Surrogate-model predictions

tetragonal SrTiO3 (space group I4/mcm), F_i-Fe_i complex | surrogate HSE06 (remark: shallow levels aren't counted) | transition level below conduction band (+1/0) 1.68 eV
silicon, C_Si-Mn_i complex | ML-HSE06 (remark: shallow levels aren't counted) | +1/0 level below the conduction band minimum 0.3 eV
h-BN (space group P63/mmc), nearest-neighbor pair of interstitial Na and a C_N substitution | ML-estimated HSE06 (remark: shallow levels aren't counted) | ε(+1/0) measured down from the conduction band edge 4.5 eV
α-quartz SiO2, Ga_Si-Sn_Si complex | ML-HSE06 (remark: shallow levels aren't counted) | ε(0/-1) measured down from the conduction band edge 6.2 eV
2H-WSe2 (space group P63/mmc), 1NN complex of P at a site normally held by Se with one In atom in place of a host W atom | ML-estimated HSE06 (remark: shallow levels aren't counted) | CBM-referenced depth of ε(-1/-2) 0.69 eV
β-Ga2O3, nearest-neighbor pair of a vacancy on the gallium site and molybdenum in place of one gallium atom | estimated HSE06 (remark: shallow levels aren't counted) | +1/0 transition level relative to the CBM (downward) 2.96 eV
cubic GaAs, Te on As's site next to interstitial C | ML-estimated HSE06 (remark: shallow levels aren't counted) | distance of the 0/-1 level below the conduction band 0.06 eV
baddeleyite (ZrO2), Ba on the Zr sublattice adjacent to a single Ni interstitial | ML-predicted HSE06 (remark: shallow levels aren't counted) | +2/+1 thermodynamic level below the CBM 4.1 eV
wurtzite GaN, interstitial N and interstitial F side by side | ML-predicted HSE06 (remark: shallow levels aren't counted) | 0/-1 transition level relative to the CBM (downward) 0.7 eV
zinc-blende AlAs, Ta at a site normally held by Al next to Li at an interstitial site | estimated HSE06 (remark: shallow levels aren't counted) | ε(+3/+2) measured down from the conduction band edge 1.57 eV
baddeleyite-type HfO2, interstitial N atom next to Li at an interstitial site | estimated HSE06 (remark: shallow levels aren't counted) | +2/0 transition level relative to the CBM (downward) 3.45 eV
zinc-blende ZnSe, nearest-neighbor pair of a Zn vacancy and Ga on the Zn site | ML-HSE06 (remark: shallow levels aren't counted) | CBM-referenced depth of ε(0/-1) 2.04 eV